Learned estimates of DFT results for materials that may not exist (not simulated directly):

Calculations on a (1 1 0)-oriented surface of Zr2TlInO8 (zirconium thallium indium oxide) (P1, triclinic) (from the bulk band edges) with ML-DFT-HSE06 yield a valence band maximum below the vacuum level of 7.03 eV.

Calculations on the interface between YC2 and In2AsP(110) with ML-r2SCAN with HSE06 band edges (remark: this method failed a lab check) yield an E_c − E_F at the interface of -0.22 eV.